# Neural-network predictions for real and hypothetical materials (not first-principles results)

Mo$_5$Sn$_8$Ag$_8$Nb$_7$Dy$_6$ (space group No. 12) by ML-r²SCAN => formation energy from the elements -0.29 eV atom⁻¹
Pt$_6$CuAl$_4$Mn (space group No. 31) by ML-r²SCAN => formation energy from the elements -0.89 eV atom⁻¹